glassy La2O3-SiO2-Ta2O5 (45.2 mol% La2O3 and 3 mol% Ta2O5, balance SiO2); ML-r²SCAN (remark: a learned potential made the glass); E_form -3.5 eV atom⁻¹
amorphous Si17Ga7Sb7Se69; ML-r²SCAN+D3 (remark: a learned potential made the glass); E_form -0.3 eV atom⁻¹
glassy Ga2O3-SrO (38.9 mol% Ga2O3, balance SrO); ML-r²SCAN (remark: a learned potential made the glass); E_form -2.6 eV atom⁻¹
glassy Sc0.35Y0.34Si0.23Ta0.08O1.13N0.38; ML-r²SCAN (remark: a learned potential made the glass); E_form -2.9 eV atom⁻¹